ML-estimated band gap of LiEuGe2O6 is 4.1 eV at RT.